1. monoclinic ScHf2Te4 [P2/m]: ML-r2SCAN+rVV10 shear modulus 37.0 GPa
2. CaS (100)/In6S7 (101) heterojunction: ML-r2SCAN+rVV10 with HSE06 band edges valence offset (film less substrate) -1.22 eV